glassy silicon magnesium strontium oxynitride (Mg/(Si+Mg+Sr) = 0.13, Sr/(Si+Mg+Sr) = 0.13, N/(N+O) = 0.34) | an ML model of a learned potential | mass density ρm: 2.95 g/cm3
amorphous Si65Sc17Al12Mg6 oxynitride with 23% N | an ML model of a learned potential | mass density ρm: 2.77 g/cm3
amorphous Ge16Si8Te37Se39 | an ML model of a learned potential | mass density ρm: 4.45 g/cm3
glassy La₀.₄₇Al₀.₃₆Si₀.₁₇O₁.₅₈ | an ML model of a learned potential | mass density ρm: 4.63 g/cm3